# Output of a DFT surrogate for real and hypothetical materials

[ML-r2SCAN] Ti3Co3CuPd3 (space group Cmmm): predicted energy gap = 0.00 eV
[ML-r2SCAN] MgAu2Sn3 (space group P-4m2): predicted energy gap = 0.00 eV